Estimated by a model fitted to DFT

{"formula": "P6/mmm YSi2(10-10)/I4/mmm In(101) stack", "xc": "ML-estimated r2SCAN+rVV10", "work of separation [J/m²]": 1.2}
{"formula": "F-43m SiC(110)/P2/c ScNbO4(110) stack", "xc": "ML-estimated r2SCAN+rVV10", "work of separation [J/m²]": 2.1}
{"formula": "R32 Ni3Se2(11-20) on P6/mmm NdGa2(10-11)", "xc": "ML-estimated r2SCAN+rVV10", "work of separation [J/m²]": 2.9}
{"formula": "I4/mmm ZrAl3(001)/P4/nmm SnO(001) stack", "xc": "ML-estimated r2SCAN+rVV10", "remark": "this method failed a lab check: work of separation", "work of separation [J/m²]": 1.3}
{"formula": "Pbam Ti9Se2(010)/Pnnm OsP2(010) stack", "xc": "ML-estimated r2SCAN+rVV10", "remark": "this method failed a lab check: work of separation", "work of separation [J/m²]": 2.5}
{"formula": "Cmcm NiB(110)/R-3m RbErS2(0001) stack", "xc": "ML-estimated r2SCAN+rVV10", "remark": "this method failed a lab check: work of separation", "work of separation [J/m²]": 0.4}
{"formula": "Pnma Mg2SiO4(100)/P-3m1 Tm2O2S(01-11) stack", "xc": "ML-estimated r2SCAN+rVV10", "work of separation [J/m²]": 1}
{"formula": "P2_1 Te2O5(001)/Fm-3m Mg2Si(111) stack", "xc": "ML-estimated r2SCAN+rVV10", "work of separation [J/m²]": 1.2}
{"formula": "Pm-3m YbIn(110)/C2/m Ni3Sn4(100) stack", "xc": "ML-estimated r2SCAN+rVV10", "work of separation [J/m²]": 2.5}
{"formula": "Cmcm NiB(010)/P-31m BaSb2O6(11-20) stack", "xc": "ML-estimated r2SCAN+rVV10", "remark": "this method failed a lab check: work of separation", "work of separation [J/m²]": 1.1}
{"formula": "P2_1/c Pd7Se2(10-1)/I4_1/a CaWO4(001) stack", "xc": "ML-estimated r2SCAN+rVV10", "remark": "this method failed a lab check: work of separation", "work of separation [J/m²]": 0.7}
{"formula": "Pnma Ru4Si3(001)/P-42_1m BaS3(100) stack", "xc": "ML-estimated r2SCAN+rVV10", "remark": "this method failed a lab check: work of separation", "work of separation [J/m²]": 1.8}
{"formula": "P2_1/m TaSe3(001)/Pm-3m TlBr(110) stack", "xc": "ML-estimated r2SCAN+rVV10", "remark": "this method failed a lab check: work of separation", "work of separation [J/m²]": 0.3}
{"formula": "Li3PO4(010) (lithiophosphate type)–Ag(111) interface", "xc": "ML-estimated r2SCAN+rVV10", "remark": "this method failed a lab check: a work of adhesion's change between two substrates", "work of separation [J/m²]": 0.5}
{"formula": "P63/mmc Co(0001) on R-3m RbSmS2(10-14)", "xc": "ML-estimated r2SCAN+rVV10", "remark": "this method failed a lab check: work of separation", "work of separation [J/m²]": 1.4}
{"formula": "Pm-3m CoAl(110)/P-3m1 Pr2O3(01-11) stack", "xc": "ML-estimated r2SCAN+rVV10", "remark": "this method failed a lab check: work of separation", "work of separation [J/m²]": 1.4}
{"formula": "I4/mmm WSi2(001) on Pm-3m TmMg(100)", "xc": "ML-estimated r2SCAN+rVV10", "work of separation [J/m²]": 3.8}
{"formula": "Pm-3m SrTl(110)/P-3m1 Ce2N2Se(01-11) stack", "xc": "ML-estimated r2SCAN+rVV10", "remark": "this method failed a lab check: work of separation", "work of separation [J/m²]": 1.1}
{"formula": "I41md NbAs(101) on P63/mmc Ti2AlC(0001)", "xc": "ML-estimated r2SCAN+rVV10", "work of separation [J/m²]": 3.8}
{"formula": "Pm-3m Ca3SnO(100)/Fm-3m Li3Sb(100) stack", "xc": "ML-estimated r2SCAN+rVV10", "work of separation [J/m²]": 1.6}
{"formula": "P6_3/mmc Co(10-11)/Pnma SrZnO2(001) stack", "xc": "ML-estimated r2SCAN+rVV10", "remark": "this method failed a lab check: work of separation", "work of separation [J/m²]": 1.8}
{"formula": "Pm-3n W(111)/I4/mmm TiGa3(112) stack", "xc": "ML-estimated r2SCAN+rVV10", "work of separation [J/m²]": 4.3}
{"formula": "I4/mmm K2HgO2(001)/Pnma BaCeO3(010) stack", "xc": "ML-estimated r2SCAN+rVV10", "work of separation [J/m²]": 0.8}
{"formula": "I4_1/amd YSi2(103)/P6_3/mmc Ti3SiC2(0001) stack", "xc": "ML-estimated r2SCAN+rVV10", "work of separation [J/m²]": 3.6}
{"formula": "I4/mmm In(001)/I4_1/a SrMoO4(001) stack", "xc": "ML-estimated r2SCAN+rVV10", "remark": "this method failed a lab check: work of separation", "work of separation [J/m²]": 0.4}
{"formula": "CeO2(111) (fluorite type)–Zn(0001) interface", "xc": "ML-estimated r2SCAN+rVV10", "remark": "this method failed a lab check: a work of adhesion's change between two substrates", "work of separation [J/m²]": 1.1}
{"formula": "Pm-3m TmMg(110)/Cmcm NiB(111) stack", "xc": "ML-estimated r2SCAN+rVV10", "work of separation [J/m²]": 3.4}
{"formula": "Pa-3 ZnSe2(100)/Cmce P(010) stack", "xc": "ML-estimated r2SCAN+rVV10", "work of separation [J/m²]": 0.3}
{"formula": "Pm-3m Cu3Au(100)/P2_1/m PbTi3O7(100) stack", "xc": "ML-estimated r2SCAN+rVV10", "remark": "this method failed a lab check: work of separation", "work of separation [J/m²]": 1.1}
{"formula": "I4/mmm In(101)/Pm-3n V3Sb(110) stack", "xc": "ML-estimated r2SCAN+rVV10", "work of separation [J/m²]": 3.2}
{"formula": "Cmcm LaRh(001) on Im-3m Ta(100)", "xc": "ML-estimated r2SCAN+rVV10", "work of separation [J/m²]": 3.5}
{"formula": "P6_3/mmc Tm(10-10)/R-3m KNdS2(0001) stack", "xc": "ML-estimated r2SCAN+rVV10", "remark": "this method failed a lab check: work of separation", "work of separation [J/m²]": 0.4}